Wherever a method is named below, the value is a machine-learned estimate of what it would give, not a calculation or measurement. Some random noise has been added.

The value we adopt for the estimated r2SCAN segregation energy (best interface site versus semiconductor bulk, negative values favour pile-up) of a single B interstitial at the interface between amorphous Tb2O3 and Si(001) (remark: an idealized interface; a learned potential made the glass) is -1.7 eV.
For the Se-on-Si substitution at the junction of NiZn (relaxed from COD 1538139) and Si(001) (remark: an idealized interface), the estimated r2SCAN interface segregation energy (referenced to the dopant inside the semiconductor, negative if the best interface site attracts it) is about -1.65 eV.
The interface segregation energy obtained with estimated r2SCAN for an interface between Ta (bcc) and Si(110) containing the Sc interstitial (remark: an idealized interface) is about -2.7 eV.
Note on an extra Na atom between lattice sites placed at the ScPd3 (relaxed from COD 1523568)-on-Si(111) interface (remark: an idealized interface): segregation energy (best interface site versus semiconductor bulk, negative values favour pile-up) with estimated r2SCAN is about -2.4 eV.
In this work, the bulk-to-interface transfer energy (dopant energy at the best interface site minus that in the semiconductor) for interstitial Hf where amorphous Tm0.7Al0.3O0.91N0.39 meets SiGe3(001) (remark: an idealized interface; a learned potential made the glass) at the estimated r2SCAN level is -7.9 eV.
For a system consisting of interstitial N at the interface between TaS2 and Si(001) (remark: an idealized interface), the estimated r2SCAN segregation energy (final minus initial energy as the dopant leaves the semiconductor interior for the best interface site) is about -0.5 eV.
Density functional theory with estimated r2SCAN puts the solute segregation energy (energy with the dopant at its preferred interface site less that with it in the semiconductor) for Ge on a host lattice site placed at the YC2-on-Si(110) interface (remark: an idealized interface) at -0.2 eV.
The interface segregation energy for one S atom in an interstitial position at the junction of Ir2Si (Co2Si type) and Si(110) (remark: an idealized interface), according to estimated r2SCAN, is -1.98 eV.
In estimated r2SCAN, the energy of segregation (dopant at the optimal interface site minus dopant in the semiconductor) associated with an extra vanadium atom between lattice sites at the junction of VSi2 and Si(110) (remark: an idealized interface) is about -3.19 eV.
Question: For a single Te atom replacing Ge at the boundary between Ge(111) and a film of Rh2Ge (remark: an idealized interface), what is the segregation energy per atom (most stable interface position minus a position inside the semiconductor) in estimated r2SCAN? Answer: about -2.58 eV.
If estimated r2SCAN is used for the As-on-Si substitution at the interface that SiGe(110) forms with Mg (hcp) (remark: an idealized interface), the resulting segregation energy (minimum dopant energy over interface sites minus its energy within the semiconductor) is -0.83 eV.
As for HfGe2 on Si(001) with the Na_i defect at the interface (remark: an idealized interface), the interfacial dopant segregation energy with estimated r2SCAN comes out at -1.2 eV.
Based on estimated r2SCAN, the segregation energy per dopant atom for an extra S atom between lattice sites at the plane of contact between Fe3Si and Si(111) (remark: an idealized interface) is estimated at -1.5 eV.
The predicted interfacial segregation energy (energy at the preferred interface site, taking the semiconductor interior as zero) for the Cu interstitial in the interfacial region of Ta3Sn/Si(110) (remark: an idealized interface), using estimated r2SCAN, is -2.34 eV.
The estimated r2SCAN result for the bulk-to-interface transfer energy (dopant energy at the best interface site minus that in the semiconductor) of the Ta interstitial in the interfacial region of Mo2C (ζ-Fe2N type)/SiGe(001) (remark: an idealized interface) is about -3.7 eV.
With estimated r2SCAN, the interfacial dopant segregation energy for an interstitial Ni atom at the plane of contact between V and Ge(001) (remark: an idealized interface) is about -1.3 eV.
